Surrogate-model predictions

Calculations on the Ta_Hf-Ni_i pair in monoclinic HfO2 (P21/c) with ML-estimated HSE06 yield a binding energy of the complex formed via Ta_Hf(-1) + Ni_i(-1) → Ta_Hf–Ni_i(-2) of 0.43 eV.